These calculated values have been blurred a little, so none is exact

## 3C-SiC (F-43m), C–C defect pair (C<sub>Si</sub>–C<sub>Si</sub>)
approximate HSE06 results
transition level above valence band (+2/+1): 0.41 eV